Estimated by a model fitted to DFT

tetragonal pentavanadium trisilicide (100) deposited on trirutile zinc antimonate (100) by surrogate r²SCAN+rVV10 (remark: this method failed a lab check: work of separation) -> work of separation 4.31 J/m²
Pm-3m Pd3Sn(111) on P63/mmc CuScO2(10-10) by surrogate r²SCAN+rVV10 (remark: this method failed a lab check: work of separation) -> work of separation 0.9 J/m²
α-V₃S(100) deposited on cubic barium sulfide (100) by surrogate r²SCAN+rVV10 (remark: this method failed a lab check: work of separation) -> work of separation 1.45 J/m²
Fm-3m TbAs(100) on P4mm BaTiO3(110) by surrogate r²SCAN+rVV10 (remark: this method failed a lab check: work of separation) -> work of separation 0.96 J/m²